We used a machine-learned model to estimate what the named method would give for every value below; these are not calculations or measurements. Some random noise has been added.

Q: What is the ML-estimated r2SCAN relaxed interfacial work of separation for Ir(111) on GeO2(0001) (quartz structure) with O at an areal density of 11.9 nm^-2 where the two meet (remark: not checked against measurements)? A: 0.2 J/m2.
Turning to a film of Ru(0001) on SrO(110) (rock salt structure) with 1.8 atoms of C per square nanometre at the interface (remark: this method failed a lab check: a work of adhesion's change between two substrates), the ML-estimated r2SCAN+rVV10 relaxed work of separation (impurity left on the energetically preferred surface) amounts to 1.52 J/m2.
System: the Rh(111)/rutile-type TiO2(110) stack with H at a coverage of 0.75 ML between the layers (remark: this method failed a lab check: a work of adhesion's change between two substrates); functional: ML-estimated r2SCAN+rVV10; relaxed separation energy per unit area: about 0.6 J/m².
The ML-estimated r2SCAN+rVV10 result for the relaxed work of separation (impurity left on the energetically preferred surface) of a film of Au(111) on Pd-ended PdCoO2(0001) (delafossite structure) with 0.14 ML of Ti at the interface (remark: this method has passed no lab check, and failed one on pairs that react) is about 3.33 J/m2.
The value we adopt for the ML-estimated r2SCAN+rVV10 separation energy per unit area (after relaxation, impurity kept on the side that minimizes the energy) of the Au(001)/ZnF2(110) (rutile structure) boundary decorated with B at an areal density of 7.7 nm^-2 (remark: this method failed a lab check: a work of adhesion's change between two substrates) is about 0.52 J/m2.
We consider a film of Ni(001) on matlockite-type BiOCl(001) with 1.2e15 atoms/cm² of H at the interface (remark: this method failed a lab check: a work of adhesion's change between two substrates), for which the ML-estimated r2SCAN+rVV10 work of separation (relaxed, with the impurity staying on whichever surface gives the lower energy) is 0.4 J/m².
The ML-estimated r2SCAN prediction for the relaxed adhesion energy (work per area to split the interface, minimized over which surface keeps the impurity) of TiC(110) (rock salt structure) coated with K(110), with 1.3e15 atoms/cm² of O at the boundary (remark: not checked against measurements) is 1.63 J/m2.
With ML-estimated r2SCAN+rVV10, the separation energy per unit area (after relaxation, impurity kept on the side that minimizes the energy) for a film of Y(0001) on Mo-ended CuAl2-type Mo2B(001) with a sheet density of 5.4e14 B atoms per cm² at the interface (remark: this method has passed no lab check, and failed one on pairs that react) is 4.0 J/m2.
If you need the interfacial work of separation for TiN(001) on molybdenum disilicide-type MoSi2(001) with 0.10 ML of Cr where the two meet (remark: this method has passed no lab check, and failed one on pairs that react), ML-estimated r2SCAN+rVV10 gives about 2.3 J/m².
If ML-estimated r2SCAN+rVV10 is used for Bi(0001) in contact with ruthenium diboride-type RuB2(110) across an interface containing 3.8e14 Si atoms per square centimetre (remark: this method has passed no lab check, and failed one on pairs that react), the resulting relaxed work of adhesion is about 0.84 J/m².
Estimated interfacial work of separation for a layer of Pb(111) on a substrate of B-ended aluminium diboride-type ZrB2(0001) with 1.14 ML of S sandwiched between them (remark: this method has passed no lab check, and failed one on pairs that react) (ML-estimated r2SCAN+rVV10): about 1.1 J/m2.
Q: What is the ML-estimated r2SCAN work of separation after relaxation for the Ni(111)/corundum-type Ga2O3(0001) junction incorporating 6.2e14 atoms/cm² of S (remark: not checked against measurements)? A: 0.22 J/m².
The relaxed separation work (lower of the values for leaving the impurity on the film or on the substrate) for orthorhombic perovskite-type LaInO3(010) coated with Ag(111), with 9.8e14 Si atoms per square centimetre at the boundary (remark: not checked against measurements), according to ML-estimated r2SCAN, is 0.8 J/m².
Within the ML-estimated r2SCAN approximation, the film-substrate work of separation (including relaxation, with the impurity remaining on the surface where it is more stable) for SrMoO3(110) (cubic perovskite structure) coated with Pd(001), with Cl at a dose of 6.8e14 cm^-2 at the boundary (remark: not checked against measurements) takes the value 0.5 J/m2.
For rock salt-type TaN(110) covered first with a sheet density of 2.8e14 Mg atoms per cm² and then with Co(0001) (remark: this method has passed no lab check, and failed one on pairs that react), we find the ML-estimated r2SCAN+rVV10 relaxed interfacial work of separation to be about 3.2 J/m².
